Surrogate-model predictions

According to surrogate r²SCAN+rVV10, NbIr(110) (P4/mmm) deposited on SrO2(001) (I4/mmm) (remark: this method failed a lab check: work of separation) has a work of separation per unit area of 4.8 J m⁻².
According to surrogate r²SCAN+rVV10, ZnGeN2(100) (Pna21) deposited on Ca2SiO4(110) (Pnma) has a work of separation per unit area of 1.1 J m⁻².